# Learned estimates of DFT results for materials that may not exist

CrSnO(BO3) (Pnma); ML-r²SCAN+U; electron effective mass m*: 1.76 mₑ
cesium calcium iodide (CsCa2I5) (No. 14); ML-r²SCAN+rVV10; electron effective mass m*: 1.37 mₑ
ruthenium tin chloride (RuSnCl6) (No. 157); ML-r²SCAN+U+rVV10; electron effective mass m*: 5.2 mₑ
SrGaB4O8(OH)·H2O (No. 2); ML-DFT (r2SCAN); electron effective mass m*: 0.57 mₑ
silver lutetium tin sulfide (AgLuSnS4) (No. 74); ML-DFT (r2SCAN); electron effective mass m*: 0.195 mₑ
cadmium tin chloride (CdSn2Cl6) (No. 12); ML-r²SCAN+rVV10; electron effective mass m*: 0.68 mₑ
C6H18Cl2N18O4Zn (No. 143); ML-r²SCAN+rVV10; electron effective mass m*: 7.7 mₑ
lanthanum nickel hafnium oxide (La2NiHfO6) (No. 148); ML-DFT (r2SCAN); electron effective mass m*: 7.9 mₑ